{"formula": "I4/mmm TiAl3(101) on I-42d CuInSe2(110)", "xc": "ML-r2SCAN+rVV10", "remark": "this method failed a lab check", "work of separation W_sep [J/m²]": 1.91}
{"formula": "molybdenum disulfide (0001) (P63/mmc)/cadmium tin phosphide (110) (I-42d), lattice match 2", "xc": "ML-r2SCAN+rVV10", "remark": "this method failed a lab check", "work of separation W_sep [J/m²]": 0.26}
{"formula": "Im-3m Na(110) on P63/mmc InGaO3(11-20)", "xc": "ML-r2SCAN+rVV10", "remark": "this method failed a lab check", "work of separation W_sep [J/m²]": 1.58}
{"formula": "iridium oxide (101) (P42/mnm)/titanium digermanide (111) (Fddd)", "xc": "ML-r2SCAN+rVV10", "remark": "this method failed a lab check", "work of separation W_sep [J/m²]": 2.30}